Estimates, from a fitted model

Columns: ML-estimated band gap energy [eV]; ML-estimated formation enthalpy [eV per atom]; ML-estimated coefficient of thermal conductivity [W/(m K)]; ML-estimated volume per atom [Å³]; ML-estimated bulk modulus K [gigapascals]
monoclinic GdCl₃O₉ [P2₁/c] 6.45, -0.78, 1.97, 14.60, 33.9
Ba₃Mn₂O₇ 1.67, -2.63, 1.60, 14.70, 105
ErYbS3 2.07, -2.27, 1.70, 22.3, 77
beryllium molybdate 4.12, -2.32, 4.80, 13.70, 44.7
Pb₀.₈Ca₀.₂CO₃ 4.24, -1.62, 0.95, 13.22, 59
HfSe₀.₀₅S₂.₉₅ 2.09, -1.50, 3.98, 20.4, 47.0
monoclinic K₂Ag₂ZrO₄ [C2/m] 2.93, -1.86, 1.67, 17.87, 57
NaSm4SbS8 2.14, -1.87, 0.80, 22.6, 66
Sn₀.₉Ti₀.₁O₂ 3.91, -2.09, 26.3, 11.73, 207
Nd(PO₃)(SO₄)·3H₂O 6.91, -1.88, 1.04, 10.43, 42.0
C2.8Ge0.2H4O2N2 3.46, -0.34, 2.70, 10.00, 11.5
monoclinic BaCr₂TeO₈ [P2₁/c] 1.70, -2.11, 2.16, 13.78, 70
Si₀.₈Ge₀.₂O₂ 7.33, -2.92, 4.09, 12.75, 45.6
monoclinic Co₂LaNbO₆ [Pc] 1.97, -2.52, 2.10, 11.74, 146
SrHf0.81Ti0.19O3 4.21, -3.63, 3.46, 13.30, 157
Ca₄B₁₁O₂₀F 7.67, -2.99, 3.68, 10.27, 95
Mn₀.₈Nb₀.₂C₂H₂N₂ 2.87, -0.08, 3.26, 11.66, 28.7
BaSe₀.₅S₁.₅O₇ 5.66, -1.95, 1.35, 14.64, 35.2
Cu₂MnGe₀.₉P₀.₁S₄ 2.22, -0.58, 2.03, 19.27, 80
Ga₂Sn₀.₀₆GePb₀.₉₄Se₆ 1.94, -0.56, 0.69, 26.2, 32.9
rhombohedral KGa₀.₈₉Fe₀.₁₁O₂ [R3̄m] 3.34, -2.08, 3.23, 15.58, 70
Ag₀.₆₅Mo₀.₀₂₇Bi₀.₄₂₃I₂ 1.54, -0.35, 0.322, 37.1, 14.9
RbZnAs [P63/mmc] 1.19, -0.54, 3.12, 28.3, 34.7
KH₃Se₁.₉S₀.₁O₆ 4.91, -1.15, 1.15, 13.14, 20.6